Values estimated by a neural network for real and hypothetical materials (not simulated directly)

N-terminated Ta2N (−12−11) (ε-Fe2N type)/Pt (111) interface by ML-r2SCAN+rVV10 (remark: this method failed a lab check) => work of separation 4.2 J/m²
(1 0 -1) Sr2YZrInAg2Se8 surface (C2/m), from the bulk band edges by ML-DFT-HSE06 => ionization potential 5.3 eV